Machine-learning estimates, not calculations

At the ML-estimated r2SCAN+rVV10 level, cubic ZnS (111)B with a rhombohedral GeSb2Te4 (0001) overlayer shows a work of separation of 0.37 J/m².

At the ML-estimated r2SCAN+rVV10 level, I4/mmm Bi2O2Te(112) on I41/a BaMoO4(101) shows a work of separation of 0.66 J/m².